Estimates from a network trained on simulations for known or invented materials

[ML-r²SCAN] aluminum tin platinum sulfide Al4Sn4Pt7S (space group Pm-3, cubic): shear modulus = 46.1 GPa